Estimated by a model fitted to DFT

* film of fcc Cu(100) on B1 NaI(100): ML-predicted r2SCAN+rVV10 (remark: this method failed a lab check: work of separation) ideal work of separation 0.5 J m⁻²